Machine-learning estimates, not calculations

Compound  Space group  Case  Functional  Result
rhombohedral LaAlO3  R-3c  Ga on O's site next to Li on Al's site  estimated HSE  binding energy for Ga_{O}^× + Li_{Al}′′ -> (Ga_{O}-Li_{Al})′′ (> 0 is attractive) 0.52 eV
silicon  -  Co-P pair (Co_{i}–P_{Si})  ML-predicted HSE  binding energy for P_{Si}^• + Co_{i}^× + e⁻ -> (P_{Si}-Co_{i})^× (> 0 is attractive) 0.24 eV